Machine-learning estimates, not calculations

With ML-estimated r²SCAN+rVV10, we obtain for Pm-3m VIr3(110) on I4/mcm Mo5Si3(101) a work of separation of 4.95 J/m².

With ML-estimated r²SCAN+rVV10, we obtain for B2 YAg(111)/hexagonal YCu5(0001) a work of separation of 3.09 J/m².

With ML-estimated r²SCAN+rVV10, we obtain for fcc Co(110)/orthorhombic Pd3Te2(010) a work of separation of 2.84 J/m².

With ML-estimated r²SCAN+rVV10, we obtain for orthorhombic Ti3B4(001)/cubic ZnGa2O4(111) (remark: this method failed a lab check: work of separation) a work of separation of 3.11 J/m².

Calculations on hexagonal Cd(0001)/kagome CoSn(10-10) with ML-estimated r²SCAN+rVV10 yield a work of separation of 1.78 J/m².

Calculations on tetragonal Cr5B3(001)/tetragonal Zr3Te(110) with ML-estimated r²SCAN+rVV10 yield a work of separation of 4.85 J/m².

Calculations on a film of Ni(001) on TiSi-ended Mn5Si3-structured Ti5Si3(0001) with ML-estimated r²SCAN+rVV10 (remark: this method has passed no lab check, and failed one on pairs that react) yield a work of separation of 4.44 J/m².

With ML-estimated r²SCAN+rVV10, we obtain for tetragonal Mo5Si3(110)/hexagonal Zr(0001) a work of separation of 4.1 J/m².

With ML-estimated r²SCAN+rVV10, we obtain for orthorhombic PtGe2(010)/cubic AlAs(100) (remark: this method failed a lab check: work of separation) a work of separation of 1.61 J/m².

Calculations on I41/amd Mo2N(100) on Pc Ag2ZnSiS4(010) with ML-estimated r²SCAN+rVV10 (remark: this method failed a lab check: work of separation) yield a work of separation of 1.37 J/m².

Calculations on cubic CdSe(110)/cubic NaBr(100) with ML-estimated r²SCAN+rVV10 yield a work of separation of 0.3 J/m².

With ML-estimated r²SCAN+rVV10, we obtain for P63/mmc PtSn(10-11) on Pm-3m YPd3(110) a work of separation of 3.04 J/m².

Calculations on Pnma YScO3(110) on Fm-3m Li2O(111) with ML-estimated r²SCAN+rVV10 yield a work of separation of 0.85 J/m².

With ML-estimated r²SCAN+rVV10, we obtain for Pnma YScO3(110) on Fm-3m ThO2(110) a work of separation of 1.36 J/m².

With ML-estimated r²SCAN+rVV10, we obtain for monoclinic TaTe2(20-1)/hexagonal WS2(0001) (remark: this method failed a lab check: work of separation) a work of separation of 0.27 J/m².

With ML-estimated r²SCAN+rVV10, we obtain for orthorhombic antiperovskite Ba3GeO(010)/cubic LiBr(100) a work of separation of 0.64 J/m².

Calculations on Ce(001) on CaWO4(112) (scheelite structure) with ML-estimated r²SCAN+rVV10 (remark: this method failed a lab check: a work of adhesion's change between two substrates) yield a work of separation of 1.5 J/m².

Calculations on Im-3m Li(100) on R-3m NaInS2(10-14) with ML-estimated r²SCAN+rVV10 (remark: this method failed a lab check: work of separation) yield a work of separation of 1.36 J/m².

Calculations on hexagonal C(0001)/cubic Mg2Ge(111) with ML-estimated r²SCAN+rVV10 (remark: this method failed a lab check: work of separation) yield a work of separation of 0.44 J/m².

Calculations on Pnma Co2Si(100) on Pnma Rb2ZnCl4(001) with ML-estimated r²SCAN+rVV10 (remark: this method failed a lab check: work of separation) yield a work of separation of 0.67 J/m².

With ML-estimated r²SCAN+rVV10, we obtain for cubic Nb3Sn(100)/cubic RbCl(100) (remark: this method failed a lab check: work of separation) a work of separation of 0.47 J/m².

Calculations on orthorhombic YGe3(001)/cubic Ti2C(111) with ML-estimated r²SCAN+rVV10 yield a work of separation of 3.52 J/m².

With ML-estimated r²SCAN+rVV10, we obtain for cubic BaNbO3(111)/monoclinic ScAl3N4(010) [wurtzite (11-20)] (remark: this method failed a lab check: work of separation) a work of separation of 2.34 J/m².

With ML-estimated r²SCAN+rVV10, we obtain for cubic ZrRu(111)/orthorhombic PtGe(001) a work of separation of 3.92 J/m².

With ML-estimated r²SCAN+rVV10, we obtain for Pbcn AlTaO4(010) on F-43m YNiBi(110) a work of separation of 1.06 J/m².

Calculations on hexagonal Ti2GaC(0001)/orthorhombic Cu3Sn(100) with ML-estimated r²SCAN+rVV10 yield a work of separation of 3.73 J/m².

With ML-estimated r²SCAN+rVV10, we obtain for bcc Na(110)/cubic ZnAl2O4(110) (remark: this method failed a lab check: work of separation) a work of separation of 1.21 J/m².

Calculations on hexagonal FeSn(20-21)/orthorhombic TiGe2(111) with ML-estimated r²SCAN+rVV10 yield a work of separation of 2.24 J/m².

Calculations on P6/mmm MgB2(10-11) on I4/mmm TiH2(101) with ML-estimated r²SCAN+rVV10 yield a work of separation of 2.3 J/m².

Calculations on Pc Ag2ZnSiS4(010) on P-3m1 La2O2Se(01-11) with ML-estimated r²SCAN+rVV10 yield a work of separation of 0.61 J/m².

Calculations on tetragonal TaAs(001)/hexagonal BaAg5(11-21) with ML-estimated r²SCAN+rVV10 yield a work of separation of 1.88 J/m².

Calculations on Pm-3m Mg3NF3(100) on P63mc InN(11-20) with ML-estimated r²SCAN+rVV10 yield a work of separation of 1.51 J/m².